Estimates for ideal, clean interfaces

BaSrTi₂O₆(100) [perovskite (110)]/Sb₂S₃(100) stack / estimated r2SCAN+rVV10 / interface separation energy 0.4 J/m²
Hf₅Si₃(101̄0)/ZrB₂(0001) stack / estimated r2SCAN+rVV10 / interface separation energy 5.4 J/m²
PmPo(100)/Ni₅Ge₃(100) stack / estimated r2SCAN+rVV10 / interface separation energy 2.2 J/m²
Ir(001) on a Ta-terminated TaB₂(0001) substrate / estimated r2SCAN+rVV10 (remark: this method has passed no lab check, and failed one on pairs that react) / work of interfacial separation per unit area 7.2 J/m²
Zn(0001) on ZrO2(101) (tetragonal zirconia structure) / estimated r2SCAN+rVV10 (remark: this method failed a lab check: a work of adhesion's change between two substrates) / work of interfacial separation per unit area 0.5 J/m²
Pm-3m ScPd3(111) on Pnma LaGaO3(110) / estimated r2SCAN+rVV10 (remark: this method failed a lab check: work of separation) / interface separation energy 1.7 J/m²
trigonal GeO₂(011̄1)/KI(110) stack / estimated r2SCAN+rVV10 / interface separation energy 0.6 J/m²
Sc₄C₃(100)/YAlO₃(100) stack / estimated r2SCAN+rVV10 / interface separation energy 2 J/m²
Pt(100)/hexagonal YSi₂(101̄0) stack / estimated r2SCAN+rVV10 / interface separation energy 5.6 J/m²
P63/mmc TaS2(0001) on Fm-3m Cu(100) / estimated r2SCAN+rVV10 / interface separation energy 1.8 J/m²
Hf₂Te(001)/LaMg₃(100) stack / estimated r2SCAN+rVV10 / interface separation energy 1.3 J/m²
Fd-3m LaRh2(111) on Cmcm YGe3(010) / estimated r2SCAN+rVV10 / interface separation energy 3 J/m²